The numbers that follow are not calculations or measurements: all are machine-learned estimates of what the specified method would give. Some random noise has been added.

The value we adopt for the estimated HSE06 incremental interstitial binding energy of the complex formed when an extra vanadium atom between lattice sites joins a monovacancy with four N substituted in its first shell in germanium (remark: all defects neutral) is 2.5 eV.
Note on the Sn(100)/VC(001) (rock salt structure) interface after the addition of Al impurities at 3.9e14 cm⁻² (remark: this method has passed no lab check, and failed one on pairs that react): film-substrate work of separation (including relaxation, with the impurity remaining on the surface where it is more stable) with estimated r2SCAN+rVV10 is 1.6 J/m2.
System: TiN(001) on TiSi2(111) (C49 structure) with 2.9e14 N atoms per square centimetre where the two meet (remark: this method has passed no lab check, and failed one on pairs that react); functional: estimated r2SCAN+rVV10; work of separation (relaxed, with the impurity staying on whichever surface gives the lower energy): about 1.5 J/m2.
Q: What is the estimated r2SCAN relaxed adhesion energy (work per area to split the interface, minimized over which surface keeps the impurity) for TiN(110) (rock salt structure) coated with Au(111), with a sheet density of 4.6e14 H atoms per cm² at the boundary (remark: not checked against measurements)? A: about 1.58 J/m2.
The entry for the amorphous Al2Si2O7/Ge(001) interface with a single Sn atom replacing Ge (remark: an idealized interface; a learned potential made the glass) records the estimated r2SCAN segregation energy (dopant energy at the best interface site minus that inside the semiconductor) as -0.6 eV.
Applied to Sn occupying one Ge site sitting between the PdGe film and the Ge(111) surface (remark: an idealized interface), estimated r2SCAN gives the segregation energy (final minus initial energy as the dopant leaves the semiconductor interior for the best interface site) as -0.37 eV.
The estimated r2SCAN result for the film-substrate work of separation (including relaxation, with the impurity remaining on the surface where it is more stable) of a layer of Cr(110) on a substrate of TiB(210) (FeB structure) with 8.9 Cl atoms per square nanometre sandwiched between them (remark: not checked against measurements) is about 0.49 J/m2.
